- Al1 B1 O3 [P2$_1$/c, monoclinic]: ML-r2SCAN shifted to the HSE06 gap ideal solar conversion efficiency of a 0.5 micron thick PV cell without phonon-assisted absorption 0.0 %
- B1 Ca1 Cs1 In1 S6 [P2$_1$/c, monoclinic]: ML-r2SCAN+rVV10 shifted to the HSE06 gap ideal solar conversion efficiency of a 0.5 micron thick PV cell without phonon-assisted absorption 2.2 %
- Al7 F17 O2 [Cc, monoclinic]: ML-r2SCAN shifted to the HSE06 gap ideal solar conversion efficiency of a 0.5 micron thick PV cell without phonon-assisted absorption 0.0 %
- Ag2MgSnO4 [I-4]: ML-r2SCAN shifted to the HSE06 gap ideal solar conversion efficiency of a 0.5 micron thick PV cell without phonon-assisted absorption 22.6 %
- B3 Ga1 S6 [P1, triclinic]: ML-r2SCAN shifted to the HSE06 gap ideal solar conversion efficiency of a 0.5 micron thick PV cell without phonon-assisted absorption 2.9 %
- Sr2ZnTeO6 [P-1]: ML-r2SCAN+U shifted to the HSE06 gap ideal solar conversion efficiency of a 0.5 micron thick PV cell without phonon-assisted absorption 0.1 %
- Cl1 Sb1 Se2 Sn1 [C2/m, monoclinic]: ML-r2SCAN+rVV10 shifted to the HSE06 gap ideal solar conversion efficiency of a 0.5 micron thick PV cell without phonon-assisted absorption 26.1 %
- Cl2 In1 Li4 Np1 O4 [C2/m, monoclinic]: ML-r2SCAN shifted to the HSE06 gap ideal solar conversion efficiency of a 0.5 micron thick PV cell without phonon-assisted absorption 10.0 %
- Ba2 Mn1 O12 Sr2 Ti3 [R-3m, rhombohedral]: ML-r2SCAN+U shifted to the HSE06 gap ideal solar conversion efficiency of a 0.5 micron thick PV cell without phonon-assisted absorption 3.4 %
- LiVCl2F4 [I4/mmm]: ML-r2SCAN+rVV10 shifted to the HSE06 gap ideal solar conversion efficiency of a 0.5 micron thick PV cell without phonon-assisted absorption 15.8 %
- Cd1 Ni1 P2 S7 [C2, monoclinic]: ML-r2SCAN+U shifted to the HSE06 gap ideal solar conversion efficiency of a 0.5 micron thick PV cell without phonon-assisted absorption 15.1 %
- K1 O33 Ta13 [C2/m, monoclinic]: ML-r2SCAN shifted to the HSE06 gap ideal solar conversion efficiency of a 0.5 micron thick PV cell without phonon-assisted absorption 0.0 %
- Am1 Br6 Na1 Rb2 [Fm-3m, cubic]: ML-r2SCAN+rVV10 shifted to the HSE06 gap ideal solar conversion efficiency of a 0.5 micron thick PV cell without phonon-assisted absorption 5.2 %
- Au2 Pu2 S6 Zr1 [C2/m, monoclinic]: ML-r2SCAN+rVV10 shifted to the HSE06 gap ideal solar conversion efficiency of a 0.5 micron thick PV cell without phonon-assisted absorption 23.0 %
- Cr2 Gd1 O12 Pu1 Sr4 [P-1, triclinic]: ML-r2SCAN+U shifted to the HSE06 gap ideal solar conversion efficiency of a 0.5 micron thick PV cell without phonon-assisted absorption 16.5 %
- F1 P1 Sr4 Te2 [Pc, monoclinic]: ML-r2SCAN shifted to the HSE06 gap ideal solar conversion efficiency of a 0.5 micron thick PV cell without phonon-assisted absorption 13.5 %
- Cl8 Hg1 O2 V2 [I-43m, cubic]: ML-r2SCAN+rVV10 shifted to the HSE06 gap ideal solar conversion efficiency of a 0.5 micron thick PV cell without phonon-assisted absorption 4.3 %
- Co1 H24 O14 P2 S2 Si16 [P-1, triclinic]: ML-r2SCAN+rVV10 shifted to the HSE06 gap ideal solar conversion efficiency of a 0.5 micron thick PV cell without phonon-assisted absorption 0.0 %
- B2 Fe1 Ga6 Mg1 O18 Si2 [Pmc2$_1$, orthorhombic]: ML-r2SCAN+U shifted to the HSE06 gap ideal solar conversion efficiency of a 0.5 micron thick PV cell without phonon-assisted absorption 0.2 %
- Ca1 O3 Ti1 [R3c, rhombohedral]: ML-r2SCAN shifted to the HSE06 gap ideal solar conversion efficiency of a 0.5 micron thick PV cell without phonon-assisted absorption 0.0 %
- Co1 Fe1 Li1 Mg2 S5 [P1, triclinic]: ML-r2SCAN shifted to the HSE06 gap ideal solar conversion efficiency of a 0.5 micron thick PV cell without phonon-assisted absorption 7.2 %
- Fe1 Ge1 S2 [P-4m2, tetragonal]: ML-r2SCAN+rVV10 shifted to the HSE06 gap ideal solar conversion efficiency of a 0.5 micron thick PV cell without phonon-assisted absorption 18.6 %
- Ca1 O2 Zn1 [R-3m, rhombohedral]: ML-r2SCAN shifted to the HSE06 gap ideal solar conversion efficiency of a 0.5 micron thick PV cell without phonon-assisted absorption 0.0 %
- C$_{12}$H$_9$NO$_3$ [P-1, triclinic]: ML-r2SCAN shifted to the HSE06 gap ideal solar conversion efficiency of a 0.5 micron thick PV cell without phonon-assisted absorption 3.5 %
- Br3 Ga2 Hg3 I17 La2 Na6 [P-1, triclinic]: ML-r2SCAN+rVV10 shifted to the HSE06 gap ideal solar conversion efficiency of a 0.5 micron thick PV cell without phonon-assisted absorption 5.1 %
- Pb1 Se2 Sn2 Te1 [Pnma, orthorhombic]: ML-r2SCAN shifted to the HSE06 gap ideal solar conversion efficiency of a 0.5 micron thick PV cell without phonon-assisted absorption 18.5 %
- Os1 S1 Se1 [Pmn2$_1$, orthorhombic]: ML-r2SCAN shifted to the HSE06 gap ideal solar conversion efficiency of a 0.5 micron thick PV cell without phonon-assisted absorption 14.6 %
- F6 Pb1 Zn2 [C2/m, monoclinic]: ML-r2SCAN+U shifted to the HSE06 gap ideal solar conversion efficiency of a 0.5 micron thick PV cell without phonon-assisted absorption 0.1 %
- Ac1 Al1 O6 Te1 [P-31c, trigonal]: ML-r2SCAN shifted to the HSE06 gap ideal solar conversion efficiency of a 0.5 micron thick PV cell without phonon-assisted absorption 0.0 %
- RbTlSnBr4 [I4mm]: ML-r2SCAN+rVV10 shifted to the HSE06 gap ideal solar conversion efficiency of a 0.5 micron thick PV cell without phonon-assisted absorption 29.8 %
- Ca3Al2Ge3O12 [Ia-3d]: ML-r2SCAN shifted to the HSE06 gap ideal solar conversion efficiency of a 0.5 micron thick PV cell without phonon-assisted absorption 0.0 %
- Bi1 F5 Mn1 [C2/c, monoclinic]: ML-r2SCAN+U shifted to the HSE06 gap ideal solar conversion efficiency of a 0.5 micron thick PV cell without phonon-assisted absorption 0.0 %